Estimated by a model fitted to DFT

Formula; Case; Method; Fixed-charge binding energy (q = -1) [eV]
ferroelectric orthorhombic HfO2; As-on-O substitution adjacent to Al on the Hf sublattice; surrogate HSE06; 1.02